Estimates, from a fitted model

# ML-estimated Poisson's ratio; ML-estimated Debye temperature [kelvins]
ZnZr6AlO4 0.28, 416
Ba0.42Ni4Sb10.44Sn1.56 0.27, 254
TiNi2 (No. 71) 0.32, 427
Os3Be2Br16 0.26, 119
Zn3Te3P4Pd6S16 0.28, 221
Sc2Ta 0.30, 266
C0.99N0.01 0.09, 1974
V2Mo 0.38, 395
Fe2Sb1.9As0.1Se5 (No. 4) 0.29, 193
YBr2.75F0.25 0.29, 160
MgSeO4 0.23, 482
P3Pb5 0.32, 145
Cr2Al0.9Sn0.1C 0.21, 610
TiN0.5184As0.4416 0.25, 523
O6AlSiN4 0.29, 368
Ca2Cl2H4O14S 0.32, 350